ML estimates for possibly hypothetical materials.

* tetragonal ordered Sr$_{0.75}$Ca$_{0.25}$Au (space group P4/mmm, tetragonal): ML-r²SCAN stiffness matrix element C$_{66}$ 20.6 GPa
* trigonal Sc$_{2}$Se (space group P$\bar{3}$m1, trigonal): ML-r2SCAN+rVV10 reflectance at 633 nm 41.1 %